Properties predicted by machine learning for real and hypothetical materials (not first-principles results):

We ran ML-DFT-r2SCAN on the Sr3Si–a-ZrO2 interface (remark: a learned potential made the glass) and found that its W_sep (unrelaxed) is 2.99 J m⁻².